According to ML-r2SCAN+rVV10, SrCeVS4Br7 (space group C2/c) has a hole effective mass mh* of 10.8 m0. At the ML-r2SCAN+rVV10 level, C₁₇H₁₂BrClN₂O (space group P-1, #2) shows a hole effective mass mh* of 8.3 m0.